Rough figures, taken from calculations and perturbed at random.

In this work, the binding energy (positive if they attract) (Fermi level at mid-gap) for S on O's site next to interstitial H in wurtzite ZnO (P63mc) at the approximate HSE06 hybrid DFT level is about -0.21 eV.
System: Li on Ga's site next to N on O's site in β-Ga2O3 (C2/m); functional: approximate HSE06 hybrid DFT; binding energy (positive if they attract) (Fermi level at mid-gap): 1.0 eV.
Approximate HSE06 hybrid DFT predicts the binding energy (positive if they attract) (Fermi level at mid-gap) for C on O's site next to F on O's site in HfO2 (Pca21) to be 0.49 eV.
In the approximate HSE06 hybrid DFT description of a zinc–oxygen divacancy (VZn–VO) in zincite (ZnO), the binding energy (positive if they attract) (v_O(+2) + v_Zn(-2) → v_O–v_Zn(0)) is about 2.27 eV.
Result for the Zn-Cl pair (ZnAl–ClO) in α-Al2O3, approximate PBE0 level, binding energy (positive if they attract) (Cl_O(+1) + Zn_Al(+1) → Cl_O–Zn_Al(+2)): 1.09 eV.
With exchange and correlation described by approximate r2SCAN meta-GGA, the binding energy (positive if they attract) (C_O(+1) + F_O(+1) → C_O–F_O(+2)) for C on O's site next to F on O's site in α-Al2O3 (R-3c) is -0.28 eV.
In the case of the Zr-N pair (ZrSi–NO) in alpha-quartz SiO2, the binding energy (positive if they attract) (Fermi level at mid-gap) from approximate HSE06 hybrid DFT is 0.00 eV.
